Output of a DFT surrogate for possibly hypothetical materials (not simulated directly):

an ML model of a dielectric-dependent hybrid+SOC run on KNb0.25Sb0.75O3/SrTiO3 on La0.5Bi0.5GaO3(001) (remark: this method failed a lab check) finished: conduction band discontinuity ΔEc (positive if higher in SrTiO3) = 0.75 eV
ML-r2SCAN with HSE06's shift run on glassy Li0.61Zr0.3Ga0.09O1.04 (remark: a learned potential made the glass; this method failed a lab check) finished: estimated optical gap E_opt from Tauc extrapolation = 5.20 eV
ML-r2SCAN+rVV10 run on SrNb4O6(001)/CaMg2Bi2(0001) (remark: this method failed a lab check) finished: ideal work of separation (W_sep) = 1.06 J/m²
ML-DFT (r2SCAN) run on β-Ca3Al2N4 finished: E_form = -1.34 eV atom⁻¹
ML-r2SCAN+U run on PtO2 (space group P42/mnm), O and Pt on each other's sites, charge: 0 finished: total energy change on exchanging the positions of two nearby atoms = 8.61 eV
ML-hybrid DFT (HSE06) run on BaO (space group P-6m2), interstitial Ba (remark: further charges may be stable) finished: trap level Et − Ev (+1/0) = 3.55 eV
ML-DFT (r2SCAN) run on Er5Pd2In4 (space group Pbam, No. 55) (remark: 4f levels left out) finished: estimated band gap Eg = 0.00 eV
ML-r2SCAN+rVV10 run on Ga3AsP2 (space group Cc, No. 9), (010)-oriented surface finished: E_surf = 0.96 J/m²